Estimates from a network trained on simulations for possibly hypothetical materials (not first-principles results)

Formula	Space group	Functional	Electronic permittivity
SrBiScHfS6	Pc, monoclinic	ML-HSEsol	7.65